Approximate values from a learned model for known or invented materials

Compound & Method & Remark & VBO (PbHf0.5Sn0.5O3 relative to KTaO3) [eV] \\
\hline
PbHf0.5Sn0.5O3/KTaO3 heterojunction (substrate: La0.5Y0.5ScO3(001)) & an ML model of a dielectric-dependent hybrid + SOC & this method failed a lab check & 0.73 \\